Machine-learned estimates follow: all values approximate what the named method would give, and none is a calculation or measurement. Some random noise has been added.

The value we adopt for the ML-r2SCAN dopant segregation energy of the VPt$_2$/Si (110) heterointerface hosting S on the Si sublattice (remark: an idealized interface) is -2.8 eV.
Here the best-site segregation energy for the Pt_i defect located at the SiGe (001)/Sr$_5$Si$_3$ boundary (remark: an idealized interface) is given by ML-r2SCAN as about -2.2 eV.
This section concerns TiGa$_3$ (relaxed from COD 1533859) on Si (001) with interstitial Ag at the interface (remark: an idealized interface), whose segregation energy (dopant energy at the best interface site minus that inside the semiconductor) in ML-r2SCAN is -2.0 eV.
Evaluating the dopant segregation energy (best interface site relative to the semiconductor interior, negative if the interface is preferred) for the Au interstitial at the plane of contact between MoSi$_2$ and Ge (110) (remark: an idealized interface) with ML-r2SCAN gives -2.00 eV.
The segregation energy per dopant atom obtained with ML-r2SCAN for Te occupying one Si site at the buried interface of PdSn$_3$-covered Si (001) (remark: an idealized interface) is -2.24 eV.
For interstitial Li at the interface between ScNiSi and Si (111) (remark: an idealized interface), ML-r2SCAN gives the segregation energy (energy change on moving the dopant from inside the semiconductor to its most stable interface site) as 0.00 eV.
We report the ML-r2SCAN interface segregation energy (lowest-energy interface site minus semiconductor bulk site) for the Mo interstitial at the junction of Au$_2$Ga (relaxed from COD 1510410) and Ge (001) (remark: an idealized interface) as about -2.6 eV.
Next is substitutional C on the Si site at an interface site in the Cd (hcp)/Si (001) stack (remark: an idealized interface), where ML-r2SCAN puts the best-site segregation energy at 0.1 eV.
The ML-r2SCAN value of the segregation energy (final minus initial energy as the dopant leaves the semiconductor interior for the best interface site) for the Ge-on-Si substitution at the plane of contact between Ni$_3$Ge and Si (111) (remark: an idealized interface) is about 0.1 eV.
In the ML-r2SCAN description of the Cl_i defect at the junction of Y$_5$Ge$_3$ and Si (111) (remark: an idealized interface), the interfacial segregation energy (energy at the preferred interface site, taking the semiconductor interior as zero) is about -5.4 eV.
ML-r2SCAN segregation energy (final minus initial energy as the dopant leaves the semiconductor interior for the best interface site) for the In_Si substitutional defect at the interface of SiGe (001) with an overlayer of a-La$_{0.6}$Sc$_{0.4}$O$_{1.5}$ (remark: an idealized interface; a learned potential made the glass): -0.5 eV.
Q: What is the ML-r2SCAN segregation energy (minimum dopant energy over interface sites minus its energy within the semiconductor) for S occupying one Si site at the interface between HfSn and SiGe (110) (remark: an idealized interface)? A: -3.2 eV.
The bulk-to-interface transfer energy (dopant energy at the best interface site minus that in the semiconductor) obtained with ML-r2SCAN for substitutional S on the Ge site located at the Ge (111)/In boundary (remark: an idealized interface) is -1.8 eV.
Our ML-r2SCAN estimate of the segregation energy (final minus initial energy as the dopant leaves the semiconductor interior for the best interface site) for a single Hf interstitial at the interface of a-Ti$_{0.8}$B$_{0.2}$O$_{1.63}$N$_{0.18}$ on SiGe (001) (remark: an idealized interface; a learned potential made the glass) is about -3.6 eV.
